Estimates, from a fitted model

# ML-estimated linear thermal expansion coefficient [×10⁻⁶ K⁻¹]; ML-estimated atomic volume [Å^3]; ML-estimated ΔH_f [eV/atom]; ML-estimated bulk modulus B [GPa]; ML-estimated Debye temperature [K]
Pt0.73Cr0.27 (Fm-3m) is 9.7, 14.54, -0.20, 240, 294
Ge0.01W0.99 (Im-3m) is 4.7, 15.79, -0.01, 310, 381
Pt0.47Rh0.53 is 8.6, 14.35, 0.00, 270, 361
NaAlGe<sub>3</sub>O<sub>8</sub> is 8.2, 12.58, -2.31, 78, 449
Rb<sub>7</sub>W<sub>2</sub>Br<sub>15</sub> is 32.8, 35.4, -1.46, 12, 119
HfFe<sub>2</sub>Ge<sub>2</sub> is 12.1, 14.48, -0.41, 160, 339
Cd<sub>5</sub>FO<sub>12</sub>P<sub>3</sub> is 10.8, 12.46, -2.16, 100, 378
La(CuS)3 is 14.2, 18.29, -1.07, 74, 294
Fe<sub>2.92</sub>Ge<sub>0.918</sub>Si<sub>0.102</sub>Te<sub>2</sub> is 14.6, 18.78, -0.17, 45, 213
Sc<sub>4</sub>Si<sub>3</sub> is 11.1, 19.06, -0.89, 100, 503
PdC<sub>2</sub>Cl<sub>2</sub> is 22.5, 20.1, -0.17, 16, 175
KEuMo<sub>2</sub>O<sub>8</sub> (Pbcn) is 12.5, 15.21, -2.53, 58, 303
La<sub>3</sub>P<sub>2</sub> is 11.0, 27.6, -1.44, 72, 255
Er2Si3O9 is 5.5, 12.77, -3.50, 110, 484
AsIn6 is 21.3, 26.9, -0.06, 41, 143
Al<sub>5</sub>AgSe<sub>8</sub> (Fd-3m) is 9.4, 23.8, -0.99, 51, 243
GeAl1.996Sb0.004O5 is 6.9, 10.65, -2.92, 160, 723
Al<sub>0.89</sub>Sc<sub>0.11</sub>N is 4.6, 10.79, -1.67, 190, 863
SrCaF<sub>4</sub> is 19.4, 14.88, -4.24, 73, 420
Co<sub>1.6</sub>Fe<sub>0.4</sub>N<sub>0.91</sub> is 11.9, 9.74, -0.05, 210, 428
BaLiFeF<sub>6</sub> is 16.4, 13.58, -3.26, 48, 329
Ti<sub>6</sub>Zn<sub>2</sub>O<sub>5</sub> is 10.8, 11.64, -2.18, 180, 544
PtTeO<sub>4</sub> (I4<sub>1</sub>/amd) is 8.9, 12.61, -0.87, 110, 313
Ti<sub>0.87</sub>B<sub>0.13</sub> is 8.6, 15.94, -0.22, 120, 459